According to ML-DFT (r2SCAN), SrLaMgO₃Cl (P4/nmm) (at 300 K) has a median lifetime (heat carriers) of 2.97 ps. According to ML-DFT (r2SCAN), Pb₂CaSbO₆ (Fm3̄m) has a rms Fermi velocity of 2.35 ×10⁵ m/s. At the ML-DFT (r2SCAN) level, AgTiCu₂ (I4/mmm) shows a Debye temperature of 311 K. According to ML-DFT (r2SCAN), SrAg6Zn (P4/mmm) has a permittivity at 633 nm (ε1) of -18.1. According to ML-DFT (r2SCAN), Ba₂MnTeO₆ (I4/m) (at 300 K) has a median free path (heat carriers) of 13.4 nm. At the ML-DFT (r2SCAN) level, Ba₄CrSr₃O₁₂ (R3̄) shows a magnetic moment of 0.014 μB per atom. According to ML-DFT (r2SCAN), Au₃SiB₄ (Imm2) has a hydrostatic bulk modulus of 138 GPa. At the ML-DFT (r2SCAN) level, NbTi7O8 (P42/mcm) shows a lowest plasmon of 8.1 eV. According to ML-DFT (r2SCAN), Ba3Sr3Ag4Pd4Ru4 (Cmmm) has an interband ε2 (1 eV) of 23.1. At the ML-DFT (r2SCAN) level, BaHf₁₅O₃₁ (P1) shows a cohesive energy of 7.69 eV/atom. At the ML-hybrid DFT (HSE06) level, Li5CuO2Te (P4/mmm) shows a predicted least direct gap with spin-orbit coupling of 2.96 eV. According to ML-DFT (r2SCAN), La8V12Ga5Se10S5 (P-4m2) has a longitudinal sound speed of 4.96 km/s. At the ML-DFT (r2SCAN) level, Cs₂Ba₉Ta₄Ir₁₂O₅₀ (Cm) (at 300 K) shows a frequency below which heat is carried (50%) of 40.1 cm-1. At the ML-DFT (r2SCAN) level, Li₃U₂Cu₅P₇ (P4̄m2) shows a largest atomic moment of 2.01 μB. At the ML-r²SCAN+rVV10 and r²SCAN level, SrAg2SiSe3S (P1) shows a largest shear thickness coupling k2 of 2.8 %. At the ML-DFT (r2SCAN) level, Ni₅Ir₃ (P2/m) shows a size of the spin polarisation at Fermi level of 34.2 %. At the ML-r²SCAN+rVV10 shifted to the HSE06 gap level, As₁₀H₁₀BrFP₂OS (P1̄) shows a Abbe number of 8.8. At the ML-DFT (r2SCAN) level, Co₅AuS₈ (F4̄3m) shows a Poisson ratio of 0.326. According to ML-r²SCAN+U, V₄H₂Ir₂O₁₃ (C2/m) (at 300 K) has a tunnelling percent of conductivity of 4.7. At the ML-hybrid DFT (HSE06) level, Ca₂₆Mg(O₂)₂₇ (I4/mmm) shows a refractive index of 1.74. At the ML-DFT (r2SCAN) level, Nb₆GeC₃ (P2₁/m) shows an absorption of a small sphere in water (400 to 700 nm) of 12.4 μm²/μm³. At the ML-DFT (r2SCAN) level, MgB4O7 (Cmcm) shows a hole Frohlich coupling of 3.6. At the ML-DFT (r2SCAN) level, Sc4RhIr (C2/c) shows a cohesive energy with spin-orbit coupling of 5.35 eV/atom. At the ML-r²SCAN+U level, Ca₃Ni₂Sn₃O₁₂ (C2/c) shows a lead of parallel spins over the best other order of 0 meV per magnetic atom.